All values below are estimates from a machine-learned model of what the named method would give, not calculations or measurements. Some random noise has been added.

The ML-predicted r2SCAN+rVV10 functional places the impurity-modified work of separation for Cr(110)/LaOBr(001) with a sheet density of 1.1e15 hydrogen atoms per cm² between film and substrate (remark: this method failed a lab check: a work of adhesion's change between two substrates) at about 0.4 J m⁻².
As for the In(101)/BaF<sub>2</sub>(111) boundary decorated with carbon at an areal density of 6.1 nm^-2 (remark: this method failed a lab check: a work of adhesion's change between two substrates), the relaxed adhesion energy (work per area to split the interface, minimized over which surface keeps the impurity) with ML-predicted r2SCAN+rVV10 comes out at 0.66 J m⁻².
For the separation energy per unit area (after relaxation, impurity kept on the side that minimizes the energy) of baddeleyite-type HfO<sub>2</sub>(-111) coated with In(101), with zirconium impurities at 1.1e15 cm⁻² at the boundary (remark: this method failed a lab check: a work of adhesion's change between two substrates), ML-predicted r2SCAN+rVV10 yields 2.4 J m⁻².
The table lists the ML-predicted DFT-HSE06 binding energy Eb (energy cost of separating the pair) for neutral pair from neutral constituents for Pd on Zn's site next to interstitial Sc in ZnTe (F-43m) as 2.4 eV.
Q: What is the ML-predicted DFT-HSE06 binding energy (positive if they attract) (between neutral defects) for a substitutional Bi impurity next to a substitutional Co impurity (BiSi–CoSi) in diamond cubic silicon? A: 1.7 eV.
Evaluating the association energy (neutral pair from neutral constituents, energy cost of separating the pair) for the (Ru(Si) + Cl(Si)) complex in diamond cubic Si (Fd-3m, #227) with ML-predicted DFT-HSE06 gives about 1.62 eV.
The ML-predicted DFT-HSE06 number for the binding energy (neutral defects, positive means attraction) of the Zr–Zr complex (Zr_i–Zr_i) in zinc blende ZnTe is 1.09 eV.
The ML-predicted DFT-HSE06 prediction for the association energy for neutral pair from neutral constituents (isolated defects minus complex) of a defect pair of a sulfur interstitial defect and the copper vacancy in cuprite Cu2O is about 1.32 eV.
For As on Ge's site next to interstitial Li in diamond-cubic Ge (Fd-3m), ML-predicted DFT-HSE06 gives the binding energy (positive if they attract) (between neutral defects) as about 0.40 eV.
The impurity-modified work of separation obtained with ML-predicted DFT-r2SCAN for the Zr(0001)/Sc<sub>2</sub>O<sub>3</sub>(110) stack with 1.2e15 sulfur atoms per square centimetre between the layers (remark: not checked against measurements) is 0.4 J m⁻².
ML-predicted DFT-HSE06 puts the binding energy (positive if they attract) (between neutral defects) for a pair made of a Ga atom occupying a Si lattice site and a vanadium atom occupying a Si lattice site in zinc-blende SiGe (F-43m, an ordered alloy) at about 1.33 eV.
The short answer is that the ML-predicted r2SCAN+rVV10 relaxed work of separation (impurity left on the energetically preferred surface) for the Ni(111)/WO<sub>3</sub>(010) interface with 8.1 atoms of fluorine per square nanometre (remark: this method failed a lab check: a work of adhesion's change between two substrates) is 0.86 J m⁻².
Turning to an overlayer of Pd(001) on MoO<sub>2</sub>(100) with sulfur at a coverage of 0.75 ML at the buried interface (remark: this method has passed no lab check, and failed one on pairs that react), the ML-predicted r2SCAN+rVV10 work of separation (relaxed separated slabs minus the joined interface, per unit area, with the impurity on its preferred side) amounts to 1.1 J m⁻².
Property: pair binding strength (energy by which the neutral pair lies below its separate neutral constituents); system: a single vanadium adatom immediately neighbouring a single gold adatom in WS<sub>2</sub> monolayer; ML-predicted DFT-HSE06 value: about 3.17 eV.
ML-predicted DFT-r2SCAN predicts the minimum segregation energy (interface minus semiconductor interior, at the most favourable site) for the Sr<sub>5</sub>Ge<sub>3</sub> (relaxed from COD 8101451)/SiGe(001) interface with fluorine at an interstitial site (remark: an idealized interface) to be -3.2 eV.
Checked the ML-predicted DFT-HSE06 sequential binding energy (energy with which the preformed neutral cluster holds one further neutral interstitial) for the Cr_i defect held at a vacancy decorated with one Ge on adjacent substitutional sites in Si and got 3.1 eV.
For an extra sodium atom between lattice sites added to the vacancy-centred Mg3V cluster in germanium (Ge) (remark: all defects neutral), the incremental interstitial binding energy expected from ML-predicted DFT-HSE06 is about 1.6 eV.
Based on ML-predicted DFT-HSE06, the pair binding energy (neutral pair from neutral constituents, energy released on pairing) for the (Cl_{Si}–Sb_{Si}) defect complex in Si-I is estimated at about 1.4 eV.
